Estimates, from a fitted model

For each compound: ML-estimated band gap [electron-volts]; ML-estimated Youngs modulus [GPa]; ML-estimated modulus of compression [GPa]
Mg₂SiSe₄ = 3.0 67 51
Ca2MgMoO6 = 2.7 196 140
Cu2KPSe4 = 2.2 43.8 38.4
Li₂W₂S₀.₇O₆.₃ = 2.9 80 64
Tl₂Pb₈S₇ = 1.1 33.2 29.6
Li₃ScB₂Se₆ = 2.0 36.8 31.7
As₄Pb₂O₉F₂ = 4.0 60 47.7
ZnFe₀.₉Y₀.₁TiO₄ = 1.7 154 160